Estimates from a network trained on simulations for possibly hypothetical materials

[an ML model of the study of a defect (r2SCAN, against HSE06's band edges)] cubic In3GaP4 (P-43m), substitutional Si impurity at the P site (remark: further charges may be stable): defect's formation energy in mid-gap, under the growth that favours it = 0.94 eV
[ML-HSE06+SOC] junction between Si0.75Ge0.25 and Si0.15625Ge0.84375, coherently strained to (001)-oriented Ge (remark: this method failed a lab check): hole barrier from the first layer into the second = -0.31 eV
[ML-r2SCAN+rVV10] Cm ScAl3N4 (010) [wurtzite (11-20)]/I4_1/amd hafnium silicate (100) stack (remark: this method failed a lab check): work of separation = 1.63 J/m²
[ML-r2SCAN] Nb, dilute W impurity: heat of solution from its element = -0.05 eV
[ML-r2SCAN] orthorhombic TlGeRu2O7 (Imma), neutral missing O atom, O-rich: formation energy = 1.54 eV
[ML-r2SCAN] tetragonal TmFe2Si2(101) slab (I4/mmm): surface energy = 2.09 J/m²
[ML-r2SCAN] monoclinic CsCu3Sb2(101) slab (C2/m): surface energy = 0.36 J/m²
[ML-r2SCAN+rVV10] amorphous SrZnHfOx (Sr:Zn:Hf = 57:34:9) (remark: a learned potential made the glass): density = 5.29 g/cm³
[ML-r2SCAN] orthorhombic ScPd (Cmcm): bulk modulus = 112 GPa
[ML-HSE06+SOC] junction between AlAs0.9375P0.0625 and Al0.25Ga0.75As0.5625Sb0.4375, coherently strained to (001)-oriented GaAs (remark: this method failed a lab check): hole barrier from the first layer into the second = -1.12 eV
[ML-r2SCAN] AlGaN2 (10-10) with a NbIr3 overlayer: interface energy = 2.39 J/m²
[ML-r2SCAN] UTaC2 (P63/mmc), (10-10) surface: adsorption energy of CO by r2SCAN = -2.12 eV
[ML-r2SCAN] hexagonal Hf3Ti5V3N8 (P6/mmm), neutral missing N atom, N-rich: formation energy = 2.93 eV
[ML-r2SCAN] monoclinic Y4Mg4Ga4AgPd7 (C2/m): formation energy = -0.72 eV per atom
[ML-r2SCAN+rVV10 with HSE06 band edges] Pbam calcium orthostannate (010)/I-42d copper indium diselenide (110) heterostructure: valence offset (film less substrate) = -2.51 eV
[ML-r2SCAN] fcc Ru, dilute Ti impurity: heat of solution from its element = -1.47 eV